Surrogate-model predictions

ML-estimated r²SCAN+rVV10 run on HfRu(110)/OsSi(110) interface (remark: this method failed a lab check: work of separation) finished: ideal work of separation (W_sep) = 5 J/m^2
ML-estimated r²SCAN+rVV10 run on Nb3Si2(110)/BeTe(110) interface (remark: this method failed a lab check: work of separation) finished: ideal work of separation (W_sep) = 2 J/m^2
ML-estimated r²SCAN+rVV10 run on NiGe(101)/Sc2C(01-11) interface finished: ideal work of separation (W_sep) = 2.9 J/m^2
ML-estimated r²SCAN+rVV10 run on Sb2TeSe2(0001)/CsICl2(01-12) interface finished: ideal work of separation (W_sep) = 0.2 J/m^2
ML-estimated r²SCAN+rVV10 run on Al2TiO5(011)/Tm2O2S(0001) interface finished: ideal work of separation (W_sep) = 1.2 J/m^2
ML-estimated r²SCAN+rVV10 run on P21/c CaTiSiO5(100) on I4/mmm Na2HgO2(001) finished: ideal work of separation (W_sep) = 0.5 J/m^2
ML-estimated r²SCAN+rVV10 run on K2PtCl6(111)/LaOF(101) interface finished: ideal work of separation (W_sep) = 0.6 J/m^2
ML-estimated r²SCAN+rVV10 run on Pt2Si3(0001)/BAs(110) interface (remark: this method failed a lab check: work of separation) finished: ideal work of separation (W_sep) = 1.9 J/m^2
ML-estimated r²SCAN+rVV10 run on Pm-3m MgAu(111) on P63/mcm Sc5Si3(0001) finished: ideal work of separation (W_sep) = 2.8 J/m^2
ML-estimated r²SCAN+rVV10 run on Pm-3n Mo3Si(111) on Fm-3m K2Te(111) (remark: this method failed a lab check: work of separation) finished: ideal work of separation (W_sep) = 0.8 J/m^2
ML-estimated r²SCAN+rVV10 run on NiAs(10-11)/RbBr(100) interface (remark: this method failed a lab check: work of separation) finished: ideal work of separation (W_sep) = 0.5 J/m^2
ML-estimated r²SCAN+rVV10 run on Nb3Au(110)/Cu2GeTe3(010) interface finished: ideal work of separation (W_sep) = 2.8 J/m^2
ML-estimated r²SCAN+rVV10 run on Ti2C(110)/LaOBr(001) interface (remark: this method failed a lab check: work of separation) finished: ideal work of separation (W_sep) = 0.7 J/m^2
ML-estimated r²SCAN+rVV10 run on ScNi2(111)/TiSi2(010) (Fddd) interface finished: ideal work of separation (W_sep) = 4.6 J/m^2
ML-estimated r²SCAN+rVV10 run on Pt(110)/NbSi2(0001) interface finished: ideal work of separation (W_sep) = 4.8 J/m^2
ML-estimated r²SCAN+rVV10 run on P6/mmm TaB2(0001) on I4/mmm Sr2TiO4(001) (remark: this method failed a lab check: work of separation) finished: ideal work of separation (W_sep) = 1.4 J/m^2
ML-estimated r²SCAN+rVV10 run on Ga(010) on LiCl(001) (rock salt structure) (remark: this method failed a lab check: a work of adhesion's change between two substrates) finished: separation work = 0.3 J/m^2
ML-estimated r²SCAN+rVV10 run on HfH2(101)/Rb2O(110) interface (remark: this method failed a lab check: work of separation) finished: ideal work of separation (W_sep) = 1.1 J/m^2
ML-estimated r²SCAN+rVV10 run on WP2(010)/MoSi2(101) interface finished: ideal work of separation (W_sep) = 2.1 J/m^2
ML-estimated r²SCAN+rVV10 run on P-3m1 Pr2O2S(01-11) on R-3m ScAlCO(01-12) finished: ideal work of separation (W_sep) = 0.8 J/m^2
ML-estimated r²SCAN+rVV10 run on Pd(100)/cubic ZnS(100) interface (remark: this method failed a lab check: work of separation) finished: ideal work of separation (W_sep) = 2.3 J/m^2
ML-estimated r²SCAN+rVV10 run on ZrB12(111)/TiRe(111) interface finished: ideal work of separation (W_sep) = 6.3 J/m^2
ML-estimated r²SCAN+rVV10 run on I41/a BaMoO4(101) on I41/a SrAu2O4(112) finished: ideal work of separation (W_sep) = 0.6 J/m^2
ML-estimated r²SCAN+rVV10 run on PdTe2(0001)/CaSe(100) interface (remark: this method failed a lab check: work of separation) finished: ideal work of separation (W_sep) = 0.4 J/m^2